Compound & Space group & Theory & Drude plasma frequency [eV] \\
\hline
Cr3Al16Zr2Si8 & P-1 & ML-DFT (r2SCAN) & 2.1 \\
Mg2Ag2Ga & C2/c & ML-DFT (r2SCAN) & 5.9 \\